Estimates, from a fitted model

Table. ML-estimated volume per atom [Å³ per atom].
MnTl2SO4F3 (Pbcn): 15.94
H6SbSN3: 11.38
MgC4I2O4: 22.7
NdNaGeO4 (Pna2_1): 13.92
SrCuSO: 17.68
KBeSb: 27.5
LuAl5CuO10: 9.88
Al2SnO4F2: 10.55
Sn2H3GePO3Br2: 18.18
PBr2CNO2: 21.4
Ba4Nd4Zn3SnO15 (P6_3mc): 15.20
K2Ga6Ge3Te14: 32.2
magnesium tin silicide Mg8Sn3Si: 24.6
Cd0.3Zn0.7 intermetallic: 17.22
Ca2TaHO6 (P2_1/m): 12.53
NaLuSi2H2O7: 11.66
SmFe3Pb2O8: 13.01
CuH3Na5CrOCl: 15.92
lanthanum tungsten sulfide La2WS6: 23.1
cerium magnesium germanide CeMg2Ge2: 22.2
BaSiAg2Te4: 31.2
rubidium lutetium fluoride RbLuF4: 16.79
TbAu3In7 intermetallic: 22.1
MoP2Ni: 13.30